Approximate values: calculated results with some random noise added.

Going by approximate HSE06, the relative energy (As site in bulk-like GaAs vs. main interface site) for Te in place of As at the interface of Al0.5Ga0.5As on GaAs(001) (1.56×10¹⁴ per cm²) should be 0.07 eV.
The approximate r2SCAN+rVV10 with HSE06 band edges data give the Schottky barrier Φp for the TiSi2(010) (Cmcm)/TiCoSb(110) interface (remark: this method failed a lab check: a barrier's change between two metals on one substrate) as about 0.4 eV.
For Rh with C in solid solution (550 K), approximate r2SCAN gives the grain boundary segregation energy for the lowest-energy site as about -1.2 eV.
For the ruthenium–vacancy pair moving on the gold sublattice in fcc Au, we find the approximate r2SCAN diffusional activation energy to be about 1.88 eV.
System: the BiLu0.75Al0.25O3–BaTi0.75Hf0.25O3 heterointerface, (001) orientation, at the in-plane lattice constant of KTaO3; functional: approximate dielectric-dependent hybrid with spin–orbit coupling; valence band discontinuity ΔEv (positive if higher in the first layer): about 1.05 eV.
Approximate r2SCAN energy of vacancy formation for the aluminum–vacancy pair moving on the tungsten sublattice in bcc W: about 3.81 eV.
For the interfacial segregation energy (Si bulk reference) for interstitial H at the Si0.5Ge0.5/Si(111) interface (1.95 x 10^14 cm^-2) (remark: the alloy is an ordered stand-in), the approximate HSE06 value is about 0.01 eV.
Question: For the magnesium-nitrogen pair (Mg(Si)–N(O)) in alpha-quartz SiO2 (remark: Mg_Si–N_O can rearrange into a lower defect; the host may rearrange around Mg_Si(0)), what is the binding energy of the complex ((Mg(Si)-N(O))^× from Mg(Si)^× + N(O)^×, positive = bound) in approximate r2SCAN? Answer: about 2.77 eV.
The approximate r2SCAN functional places the diffusional activation energy for the copper–vacancy pair moving on the molybdenum sublattice in bcc Mo at 4.34 eV.
The entry for Re in W at 400 K records the approximate r2SCAN ΔG_seg at grain boundaries as about -0.54 eV.
